Estimates, from a fitted model

Each compound, then its ML-estimated direct gap E_g^d [eV]
Cd₃Se₂Cl₂ | 3.2
ZnGe₂Hg₂S₇ | 2.6
Sn₀.₁₃Ge₀.₈₇S | 1.5
orthorhombic TiK₂S₃ [Pnma] | 2.2
monoclinic HfLi₂O₃ [C2/c] | 5.8
orthorhombic ordered AgSe₁.₅S₀.₅ [Cmc2₁] | 1.7
BH4C6SBr3N2 | 3.1
ZnBN2 | 4.5
AlHCl2 | 6.8
ordered LiInSe₀.₅S₁.₅ | 3.4
Ga1.8B0.2O3 | 5.3
FeN₂ | 1.7
orthorhombic CdCaSrSb₂ [Cmc2₁] | 1.2
Sm0.63Nd0.37ScO3 | 6.0
rhombohedral NiYTe₂ [R3̄m] | 0.58
La₁.₈₈Bi₀.₁₂S₃ | 2.3